## AuSn(10-11) on a SrHCl(001) substrate
ML-r2SCAN+rVV10 results
remark: this method failed a lab check
work of separation: 0.36 J/m²

## a-ScO1.71Ba0.19/GaN
ML-r2SCAN with hybrid band edges results
remark: a learned potential made the glass; this method failed a lab check
electron barrier: 1.86 eV